Estimates for ideal, clean interfaces

According to surrogate r²SCAN+rVV10, P4₂/mnm IrO₂(110) on top of Fm3̄m NaCl(100) (remark: this method failed a lab check: work of separation) has a work of separation (WoS) of 0.89 J m⁻².
At the surrogate r²SCAN+rVV10 level, R-3m SrZrN2(10-14) on P-31m CdAs2O6(10-10) shows a work of separation (WoS) of 1.68 J m⁻².